Approximate values from a learned model for materials that may not exist (not first-principles results)

With ML-HSE06 hybrid DFT, we obtain for CaFe2Zn (Pmma) an estimated bandgap energy of 0.00 eV.

Calculations on InNbS2 (P-6m2) with ML-HSE06 hybrid DFT yield an estimated bandgap energy of 0.00 eV.

With ML-HSE06+D3, we obtain for Mg2SnTe3 (P-3m1) an estimated bandgap energy of 0.33 eV.

With ML-HSE06 hybrid DFT, we obtain for Sc2AlInS6 (P4/mmm) an estimated bandgap energy of 0.81 eV.

With ML-HSE06 hybrid DFT, we obtain for Cs5Cd3Ge2Au5S10 (P21) an estimated bandgap energy of 2.93 eV.

Calculations on InVO5 (P21/c) with ML-HSE06 hybrid DFT yield an estimated bandgap energy of 3.55 eV.

With ML-HSE06 hybrid DFT, we obtain for GeVS2 (P63/mmc) an estimated bandgap energy of 0.00 eV.

Calculations on Y2AgAu3Ga4 (P-4m2) with ML-HSE06 hybrid DFT yield an estimated bandgap energy of 0.00 eV.

With ML-HSE06 hybrid DFT, we obtain for FrCuZnSe2 (Cmme) an estimated bandgap energy of 2.90 eV.

With ML-DD-r2SCANH with spin-orbit coupling, we obtain for GeTe15O32 (Cm) an estimated bandgap energy of 4.67 eV.

With ML-HSE06 hybrid DFT, we obtain for NaYCa2F8 (P2/m) an estimated bandgap energy of 9.18 eV.

With ML-GW (G0W0@r2SCAN), we obtain for K4SBr2 (Cm) an estimated bandgap energy of 4.45 eV.

Calculations on MgIn10O16 (C2/c) with an ML model of an optimally tuned hybrid with spin-orbit coupling yield an estimated bandgap energy of 3.28 eV.

Calculations on Ba3Ge4Se (I4/mcm) with ML-G0W0 with spin-orbit coupling yield an estimated bandgap energy of 1.17 eV.

Calculations on Tl24F20BrNO3 (P1) with ML-HSE06 hybrid DFT yield an estimated bandgap energy of 2.62 eV.

Calculations on MgB2O4 (R-3) with ML-DD-r2SCANH yield an estimated bandgap energy of 10.65 eV.

Calculations on TlMgInBr6 (P312) with ML-HSE06 hybrid DFT yield an estimated bandgap energy of 3.18 eV.

With ML-HSE06 hybrid DFT, we obtain for Sc3Rh5O12 (R3) an estimated bandgap energy of 2.94 eV.

Calculations on Mg2ZnAsN (Fmmm) with ML-HSE06 hybrid DFT yield an estimated bandgap energy of 0.95 eV.

With ML-HSE06 hybrid DFT, we obtain for MgZnMo4O8 (F-43m) an estimated bandgap energy of 2.44 eV.

With ML-HSE06 hybrid DFT, we obtain for Ti3InN (Pm-3m) an estimated bandgap energy of 0.00 eV.

With ML-HSE06 hybrid DFT, we obtain for Sc2Ag9P2SO6 (P4/mmm) an estimated bandgap energy of 0.00 eV.

Calculations on UCuSb2 (P21/m) with ML-HSE06 hybrid DFT yield an estimated bandgap energy of 0.00 eV.

Calculations on Rb4MgNi2Sn8Au (Cc) with ML-HSE06 hybrid DFT yield an estimated bandgap energy of 0.36 eV.